1. ZnAlAsTe in P1: ML-r2SCAN, averaged at 300 K, over all directions mean hole mass 0.49 mₑ
2. TaSb₂S₂BrCl₄ in P-1, no. 2: ML-r2SCAN+rVV10 hole mass 2.41 m_e